1. Zr6Sc7Al16 (space group Fm-3m): ML-r²SCAN plasmonic quality factor −ε1/ε2 at 633 nm 0.05
2. ZrTa2Si4GeW (space group R3m): ML-PBEsol elastic modulus 302 GPa
3. K2Cu3As4O12F4 (space group P2_1/c): ML-r²SCAN volume scaling exponent of the magnetic moment 0.02
4. PdCu2Zn (space group I-4m2): ML-r²SCAN TCW 87 K